Machine-learning estimates (not calculations):

formula & method & remark & n-type Schottky barrier height [eV] \\
\hline
MoP on GaAs(110) & ML-r2SCAN with HSE06 band edges & this method failed a lab check & 0.57 \\
Ni$_5$Ga$_3$–AlN(0001) interface & ML-r2SCAN with HSE06 band edges & this method failed a lab check & 2.60 \\
Ti$_3$Ir–AlGaN$_2$(0001) interface & ML-r2SCAN with HSE06 band edges & this method failed a lab check & 0.79 \\
NbPd$_3$–3C-SiC(110) interface & ML-r2SCAN with HSE06 band edges & this method failed a lab check & 0.65 \\
Fe$_3$Pt–CdS(10-10) interface & ML-r2SCAN with HSE06 band edges & this method failed a lab check & 0.27 \\
PdGa5 on AlN(10-10) & ML-r2SCAN with HSE06 band edges & this method failed a lab check & 2.70 \\
Sn on α-Ga2O3(0001) & ML-r2SCAN with HSE06 band edges & this method failed a lab check & 1.38 \\
Ta$_2$Ni–GaN(10-10) interface & ML-r2SCAN with HSE06 band edges & this method failed a lab check & 0.69 \\
CaMg2 on Ge(001) & ML-r2SCAN with HSE06 band edges & this method failed a lab check & 0.27 \\
CuS–Si(111) interface, with interfacial S & ML-r2SCAN with HSE06 band edges & this method failed a lab check & 0.28 \\
TiRh$_3$–α-Ga$_2$O$_3$(11-20) interface & ML-r2SCAN with HSE06 band edges & this method failed a lab check & 0.72 \\
YRh–Si(001) interface, with interfacial In & ML-r2SCAN with HSE06 band edges & this method failed a lab check & 0.33 \\
NbS–Si(110) interface, with interfacial Te & ML-r2SCAN with HSE06 band edges & this method failed a lab check & 0.11 \\
ScPd$_2$Ga–Si(111) interface & ML-r2SCAN with HSE06 band edges & this method failed a lab check & 0.40 \\
Ti$_2$Ga$_3$–SiGe(110) interface & ML-r2SCAN with HSE06 band edges & this method failed a lab check & 0.56 \\
Ca$_5$Si$_3$–H-terminated diamond(111) interface & ML-r2SCAN with HSE06 band edges & this method failed a lab check & 3.67 \\